Formula & Space group & System & Theory & Remark & Result \\
\hline
rubidium sesquioxide & Fdd2, no. 43 & - & ML-DFT (r2SCAN) & - & predicted band-gap energy 0.4 eV \\
crystalline V3HfN4 gate on a-HfSiO4 & - & - & ML-DFT (r2SCAN) & a learned potential made the glass; this method failed a lab check & effective work function of the metal on the dielectric 4.0 eV \\
NbRh/GaP (110) Schottky contact & - & - & ML-DFT (r2SCAN) & - & specific interfacial energy 0.4 J m-2 \\
TlCu3In6SiTe13 & P1 & - & ML-DFT (r2SCAN) & - & r2SCAN-calculated ε_inf 10 \\
1L ZrSe2/HfSiS & - & - & ML-r2SCAN+rVV10 & - & work per unit area to rigidly separate the interface 0.3 J m-2 \\
amorphous Si62P32B6 oxide & - & - & ML-r2SCAN+rVV10 & a learned potential made the glass & modulus of elasticity 58 GPa \\
1L PtSe2/Cd (10-10) & - & - & ML-r2SCAN+rVV10 with HSE06 band edges & this method failed a lab check & Schottky barrier to the conduction band 0.7 eV \\
Gd4Hf3In3Ag3S15 & Cmcm & - & ML-r2SCAN, quasi-harmonic to first order & - & mean linear thermal expansion coefficient at room temperature from r2SCAN 13 ppm/K \\
1L MoS2/Ti (10-10) & - & - & ML-r2SCAN+rVV10 & - & work per unit area to rigidly separate the interface 4.3 J m-2 \\
CoLaGe3 & I4mm, no. 107 & - & ML-DFT (r2SCAN) & - & modulus of elasticity in shear 59 GPa \\
Li2Zr2NF7 & P1 & (21-1) surface & an ML model of the study of adsorption in HSE06 (starting from r2SCAN's structures) & - & COOH adsorption energy (HSE06) -0.1 eV \\
AlGaN (Al content 75%)/In0.1875Al0.625Ga0.1875N heterostructure on a (0001) Cd0.0625Zn0.9375O substrate & - & - & ML-HSE06+SOC & this method failed a lab check & conduction band discontinuity ΔE_c (positive if higher in In0.1875Al0.625Ga0.1875N) -0.6 eV \\
B8H24Cl4F2Pd & P42/mnm, no. 136 & - & ML-r2SCAN+rVV10 & - & electron effective mass m* 5 m0 \\
AuAgBrCl & Cc, no. 9 & - & ML-HSEsol & - & clamped-ion dielectric permittivity ε(∞) 4.0 \\
Hf4TaSr2O9 & P4/mmm, no. 123 & - & ML-r2SCAN+rVV10 & - & bulk modulus B 189 GPa \\
Cd2PtSr & Cmcm, no. 63 & (100) surface & ML-DFT (r2SCAN) & - & r²SCAN ΔE_ads(F) -2.3 eV \\